Properties predicted by machine learning for real and hypothetical materials (not first-principles results)

Pb(111) on an olivine-structured BeAl2O4(101) substrate / ML-r2SCAN+rVV10 with HSE06 band edges / electron barrier: 4.5 eV
amorphous ZrO2 with an InNi overlayer, interfacial oxygen 4.5 nm⁻² / ML-r²SCAN (remark: a learned potential made the glass; this method failed a lab check) / effective work function: 4.7 eV
TcWSn (space group Cmcm) / ML-r²SCAN / bulk modulus: 193 GPa
AlTaSi(011) surface (space group Fdd2) / ML-r²SCAN / surface energy: 2.1 J/m2
YMgO4B (space group Pnma) / ML-r2SCAN0 (remark: without LO-TO splitting) / top optical phonon: 1434 cm-1
Ir3Te2(0001) surface (space group R32) / ML-r²SCAN / adsorption energy of H2O by r2SCAN: -0.3 eV
Sn (space group Fd-3m), dilute Nb solute / ML-r²SCAN / heat of solution from its element: 2.8 eV
ordered K0.75Na0.25LiCeS3 (space group P-1), neutral Vac(Ce), Ce-rich regime / ML-r2SCAN+rVV10 / defect formation energy: 9.0 eV